Output of a DFT surrogate for possibly hypothetical materials (not first-principles results):

Crystal  Symmetry  Case  Method  Remark  Result
Ca2ZrO4  C2/m  -  ML-HSE06  -  electronic permittivity 3.39
Sr2Nd6Be2Mo3O22  I-4  -  ML-r2SCAN  -  shear modulus 59 GPa
RuO2 on ZnTe(001)  -  -  ML-r2SCAN  -  interface energy -0.50 J/m²
a-Si0.76Y0.21Mg0.03O1.865  -  -  ML-r²SCAN with HSE06's shift  a learned potential made the glass; this method failed a lab check  predicted Tauc gap 6.63 eV
Ru  P6_3/mmc  Pd in dilute solid solution  ML-r2SCAN  -  heat of solution from its element 0.72 eV
Ca3ZnCoO6  Cmcm  -  ML-r²SCAN+U  -  electron effective mass 8.6 electron masses
LaAuPbO  P4/nmm  -  ML-HSE06  -  predicted band gap 0.00 eV
Mg2Pd3Al  P-3m1  -  ML-r2SCAN  -  bulk modulus 124 GPa